| Crystal | Space group | System | Functional | Remark | Result |
|---|---|---|---|---|---|
| trigonal RbSbAs2O8 | P-3, no. 147 | at T = 300 K | ML-r2SCAN meta-GGA | - | k_L (no isotope scattering) 1.80 W/(m·K) |
| orthorhombic BaCsSbSe3 | Cmc21, no. 36 | (110)-oriented surface | ML-r2SCAN meta-GGA | - | ionization potential (IP) 4.34 eV |
| GaSb0.9375As0.0625/Ga0.125Al0.875Sb heterojunction on GaSb(110) | - | - | ML-HSE06 + spin-orbit coupling | this method failed a lab check | valence-band edge of GaAs0.0625Sb0.9375 above that of Al0.875Ga0.125Sb 0.35 eV |
| RuAl(110) on a N-terminated Ta2N(−12−11) substrate | - | - | ML-r²SCAN+rVV10 | this method failed a lab check | W_sep 3.74 J/m² |
| orthorhombic Al15BN16 | Fmm2, no. 42 | - | ML-r2SCAN meta-GGA | - | r2SCAN-calculated ε_inf 4.25 |
| ZnO-SiO2-In2O3-Ga2O3 glass (29.5 mol% SiO2, 9.1 mol% In2O3 and 4.5 mol% Ga2O3, balance ZnO) | - | - | ML-r2SCAN meta-GGA | a learned potential made the glass | total dielectric constant (electronic + ionic) 10.5 |
| Sn0.125Ge0.875/Ge0.5Si0.5 heterojunction on Si0.25Ge0.75(001) | - | - | ML-HSE06 + spin-orbit coupling | this method failed a lab check | valence-band edge of Ge0.875Sn0.125 above that of Si0.5Ge0.5 0.68 eV |
| trigonal Pb2Ti2C | P3m1, no. 156 | - | ML-r2SCAN meta-GGA | - | plasma frequency 5.07 eV |
| triclinic TiScBiRaO6 | P-1, no. 2 | - | ML-r²SCAN+U | without LO-TO splitting | highest Γ-point phonon frequency 768 cm⁻¹ |
| amorphous Si52Al48 oxynitride with 24% N | - | - | an ML model of a learned potential | - | ρ 2.72 g/cc |
| hexagonal FrAs4O6I | P6/mmm, no. 191 | - | ML-r²SCAN and r²SCAN+rVV10 | - | static dielectric constant ε_0 9.8 |
| Si0.8B0.2O1.9 in contact with 4H-SiC | - | - | ML-r²SCAN with hybrid band edges | a learned potential made the glass; this method failed a lab check | conduction-band edge of Si0.8B0.2O1.9 above that of 4H-SiC 3.29 eV |